Rough figures, taken from calculations and perturbed at random

We ran approximate r2SCAN on Ti migration by the vacancy mechanism in NiSi (space group Pnma) (orthorhombic, on Ni's site, paired with a vacancy of Ni) (remark: The lowest form has the vacancy as far from the guest as the definition allows, so they may repel, and be kept together only by the definition) and found that its migration barrier Em in the [0 1 0] direction is 1.96 eV.